Rough figures, taken from calculations and perturbed at random

Crystal & System & Method & Charge transition level (0/-1) below the conduction band minimum [eV] \\
\hline
alpha-GaN & one Cd atom in place of a host Ga atom in the first coordination shell of one Mn atom in place of a host Ga atom & approximate HSE06 & 1.64 \\